Machine-learning estimates for real and hypothetical materials.

crystal; symmetry; theory; result
triclinic K₆Al₂Ag₄H₆O₉; P1̄; ML-r2SCAN shifted to the HSE06 gap; direct-transition absorption onset at α = 1 × 10⁴ cm⁻¹ 3.35 eV
tetragonal La₂Pd₃AuZn₄; P4̄m2; ML-r²SCAN; imaginary part of the interband dielectric function at 0.5 eV 101
orthorhombic Zn₃Si₁₀Pd₃₅Au₂; Amm2; ML-r²SCAN; elastic stiffness constant C66 66.7 GPa
tetragonal CuPd₃S₄; P4₂/m; ML-r2SCAN+rVV10; electronic DOS g(EF) 0.183 per eV per atom
orthorhombic Ba₃ScP₃; Imm2; ML-r2SCAN+rVV10 shifted to the HSE06 gap; static index of refraction (electronic only) 2.74
triclinic C₂₆H₂₀N₆O₁₂; P1̄; ML-r2SCAN+rVV10; valence-band separation Ev1 − Ev2 0.078 eV
tetragonal CaAuZn₂In; I4mm; ML-r²SCAN; ωp,max 6.75 eV
orthorhombic Mn₂Ru; Cmmm; ML-r²SCAN; density 8.55 g/cm^3